ML estimates for known or invented materials

ML-r2SCAN+U predicts that caesium nickel fluoride (P6<sub>3</sub>/mmc) (absolute temperature 300 K) has a percentage of lattice thermal conductivity from wave-like tunnelling of 6. ML-DFT (r2SCAN) predicts that CuW<sub>2</sub>S<sub>4</sub> (P2/m) (absolute temperature 300 K) has a percentage of lattice thermal conductivity from wave-like tunnelling of 2. ML-DFT (r2SCAN) predicts that RbDyMo2O8 (P21) (at 300 K) has a percentage of lattice thermal conductivity from wave-like tunnelling of 26. ML-DFT (r2SCAN) gives C<sub>5</sub>H<sub>5</sub>BBrNO<sub>2</sub> (P2<sub>1</sub>/c) (absolute temperature 300 K) a percentage of lattice thermal conductivity from wave-like tunnelling of 21.